Estimated by a model fitted to DFT

Crystal; Symmetry; System; Functional; Remark; (+1/0) level relative to the valence band maximum [eV]
monoclinic HfO2; P21/c; Si on Hf's site next to interstitial Fe; estimated HSE06; shallow levels aren't counted; 3.57